{"compound": "amorphous Sb51Ge14Si18Te17", "method": "ML-r²SCAN+rVV10", "remark": "a learned potential made the glass", "energy of formation [eV per atom]": 0.13}
{"compound": "orthorhombic Zn2MgSe3", "space_group": "#43", "system": "Br substituting for Se, at the allowed chemical potentials that minimize its formation energy", "method": "ML-r²SCAN with HSE06 band edges", "remark": "further charges may be stable", "E_form (E_F at midgap) [eV]": 0.17}
{"compound": "crystalline Ni3Al electrode on amorphous HfO2, interfacial oxygen 4.5 nm⁻²", "method": "ML-r2SCAN", "remark": "a learned potential made the glass; this method failed a lab check", "Φ_m,eff [eV]": 4.83}
{"compound": "Cd(0001) on ScPO4(100) (zircon structure)", "method": "ML-r²SCAN+rVV10", "remark": "this method failed a lab check", "work of separation [J/m2]": 0.41}